crystal; symmetry; functional; K_0 [GPa]
Ca₃PtIn₃V₂; No. 189; ML-r2SCAN; 62
La₇Th₇Zr₈S₁₇; No. 71; ML-PBEsol; 109
Zn₂WO₄; No. 15; ML-r2SCAN+U; 84
Sr₆Lu₈NbBi₂O₂₃; No. 2; ML-r2SCAN+rVV10; 127
Zr5P2C3; R-3m; ML-r2SCAN+rVV10; 190
PdPtCuIn; No. 119; ML-r2SCAN; 172
ZrTaHg; No. 129; ML-r2SCAN; 124
Y2FeSnO6; P21/c; ML-r2SCAN; 170
Na₈ThCu₃Ge₂S₁₀; No. 5; ML-r2SCAN; 39.3
PtZr2Se6; P-31m; ML-r2SCAN+rVV10; 33.6
Hg₃Mo₈Se₁₆; No. 139; ML-r2SCAN+rVV10; 46.9
Nb₅S₂; No. 15; ML-r2SCAN; 177
Nd₃Er₄Pt₃; No. 186; ML-r2SCAN; 65
Ba₃Fe₂(SeO₃)₆; No. 14; ML-r2SCAN+U; 46.6
Sc₃ReC₄; No. 71; ML-r2SCAN+rVV10; 208
Ir₂TiB; No. 139; ML-r2SCAN; 295
Ac2MoO6; I-42m; ML-r2SCAN; 88
BeSc2S4; Fd-3m; ML-r2SCAN; 88
LaZrIn₂; No. 47; ML-r2SCAN; 68
Cu₈H₁₂CoN₁₀O₂; No. 9; ML-r2SCAN+rVV10; 45.7
HfIrCu₄; No. 216; ML-r2SCAN; 200
Nb₂NiAs₃; No. 12; ML-r2SCAN; 148
MgCoRhGa; No. 216; ML-r2SCAN+rVV10; 139
Zr6O7N3; Cm; ML-r2SCAN; 187
tellurium tetraiodide; No. 15; ML-r2SCAN+rVV10; 12.0
Mg₉In₂Ga₆Te₆S₁₃; No. 6; ML-r2SCAN+rVV10; 37.0
BaTi₁₀Mn₆N₁₉; No. 61; ML-r2SCAN; 191
Ni3BiB2SbPt3; P63/mmc; ML-r2SCAN; 168
MgSc₁₃NbSn₂Rh; No. 189; ML-r2SCAN; 70
KVMnO4; Pbcm; ML-r2SCAN; 53
LaRh₂SnP; No. 129; ML-r2SCAN; 138
Mg₄Al₃CuSi₆₄; No. 160; ML-r2SCAN; 90